According to ML-DFT-r2SCAN, amorphous Fe0.72B0.12P0.16 (remark: a learned potential made the glass; the modulus is about 15% above a fully relaxed glass's) has a Young's modulus of 160 GPa.
According to ML-DFT-r2SCAN, a neutral Ga vacancy in Fe6Ga2B (space group Fm-3m) (Ga-rich) has a defect formation energy of 2.14 eV.
According to ML-r2SCAN+rVV10, a neutral Ba vacancy in BaBi2O4 (space group C2/m) (Ba-rich) has a defect formation energy of 9.42 eV.
At the ML-DFT-r2SCAN level, triclinic Na6Zn8O11 (space group No. 2) shows a mean electron mass of 0.31 m_e.
According to ML-DFT-HSE06, N on O's site in SrBa4O5 (space group C2/m) (remark: further charges may be stable) has a transition level above valence band (+1/0) of 1.10 eV.
At the ML-DFT-r2SCAN level, CaRhGa4 (space group Cmcm) shows a mean linear thermal expansion at 300 K of 15.6 ppm/K.
At the ML-r2SCAN+U level, VRuO4 (space group P2/c) shows an energy of formation of -1.82 eV/atom.
According to ML-DFT-HSE06, trigonal Ag5HgSbO6 (space group No. 163) has a predicted band gap of 0.73 eV.